# Predictions of a model fitted to DFT (not simulated directly)

* rubidium magnesium hydride (space group P63/mmc, no. 194): ML-r²SCAN (remark: without LO-TO splitting) ω_max(Γ) 1305 cm⁻¹